CoAl(110)/C-terminated MoC(0001) (tungsten carbide structure) interface; ML-r²SCAN+rVV10 (remark: this method failed a lab check); work of separation: 5.7 J/m²
SrCaNbCuO6 (I-4m2); ML-r2SCAN; mean electron effective mass: 1.2 m_e
Ga12SbAs2P9 (I222, orthorhombic); ML-r2SCAN; mean lattice thermal conductivity with one isotope of each element at 300 K by the Boltzmann equation in r2SCAN: 32 W/(m K)
VZn3 (Pm-3m), (310) surface; ML-r2SCAN; work function: 4.2 eV
RhSc3B2 (Cmm2, orthorhombic); ML-r2SCAN; shear modulus: 64 GPa
PbTiO3/Ba0.5Ca0.5Hf0.5Ti0.5O3 heterojunction, coherently strained to (001)-oriented SrTiO3; an ML model of a dielectric-dependent hybrid + spin-orbit coupling (remark: this method failed a lab check); electron barrier from the first layer into the second: 0.8 eV
TlICl2 (R-3m, rhombohedral); ML-r²SCAN+rVV10; mean electron effective mass: 0.6 m_e
YSe/Ga2AsP(001) metal-semiconductor junction; ML-r²SCAN with HSE06 band edges (remark: this method failed a lab check); electron barrier: 1.2 eV
ReHf(001) slab (P4/nmm, tetragonal); ML-r2SCAN; work function: 3.5 eV
AlMn15Y2Ge10 (Imm2, orthorhombic), V_Ge⁰, Ge-rich limit; ML-r2SCAN; formation energy: 1.8 eV
Mo2FeZnAg4 (P4/mmm); ML-r2SCAN; shear modulus: 44 GPa
TaLa15Y24O64 (R3m, rhombohedral); ML-HSE06; predicted band gap: 2.2 eV